| Compound | Space group | System | Theory | Result |
|---|---|---|---|---|
| Y2Sc2NiO(100) slab | P4/mmm | - | an ML model of the study of adsorption in HSE06+D4 (starting from r2SCAN's structures) | adsorption energy of H by HSE06+D4 -1.17 eV |
| RhSnCo2F12 | P1 | at T = 300 K | ML-r2SCAN+U | isotopically pure lattice thermal conductivity 3.6 W/(m K) |